ML estimates:

When Rh2WSi [Fm-3m] is calculated with ML-r²SCAN, the incompressibility is 286 GPa.
We ran ML-r²SCAN on tetragonal CoNiGe₄ [I4/mcm] and found that its incompressibility is 132 GPa.